Machine-learning estimates, not calculations

At the ML-r2SCAN+rVV10 level, a LuIr2(100) [Fd-3m]/TiIr3(100) [Pm-3m] stack shows a work of separation (WoS) of 5.14 J m⁻². At the ML-r2SCAN+rVV10 level, an YbPd(110) [Pm-3m]/Zr(10-10) [P6_3/mmc] stack shows a work of separation (WoS) of 2.73 J m⁻².